| Compound | Space group | Functional | Result |
|---|---|---|---|
| Al5MnRh4 | P4/mmm | ML-r2SCAN | C11 302 GPa |
| Hf3Cu3Si4Ir | R-3m | ML-r2SCAN | fraction of daylight transmitted by a 10-nm-thick film 22 % |